Ba₂GaS₅Y (Cmc2₁, orthorhombic) by ML-r2SCAN+rVV10 shifted to the HSE06 gap => refractive-index anisotropy at 589 nm 0.07
CoCa2F6 (P-1) by ML-r2SCAN+U+rVV10 shifted to the HSE06 gap => refractive-index anisotropy at 589 nm 0.018
Ba₂GaLaSe₅ (Cmc2₁, orthorhombic) by ML-r2SCAN+rVV10 shifted to the HSE06 gap => refractive-index anisotropy at 589 nm 0.13
Tl2ZnNiF6 (P4/mmm) by ML-r2SCAN+U+rVV10 shifted to the HSE06 gap => refractive-index anisotropy at 589 nm 0.003
Cr₂H₆K₂Np₇S₉Se₃ (P1̄, triclinic) by ML-r2SCAN shifted to the HSE06 gap => refractive-index anisotropy at 589 nm 0.6
InLuO₃ (P6₃/mmc, hexagonal) by ML-r2SCAN+U shifted to the HSE06 gap => refractive-index anisotropy at 589 nm 0.03
HO₅SeY (P2₁/c, monoclinic) by ML-r2SCAN shifted to the HSE06 gap => refractive-index anisotropy at 589 nm 0.03
CaHPZn (P3m1, trigonal) by ML-r2SCAN shifted to the HSE06 gap => refractive-index anisotropy at 589 nm 0.17